K2CdGe2O6 [C2221], F on O's site by ML-r2SCAN with HSE06 band edges (remark: further charges may be stable) → E(0/+) - E_VBM 3.58 eV